# Approximate values from a learned model for possibly hypothetical materials

At the ML-DFT-r2SCAN level, monoclinic Sr4La2Zr6NbCoN13 (space group Cm, no. 8) shows a cohesive energy of 6.05 eV/atom.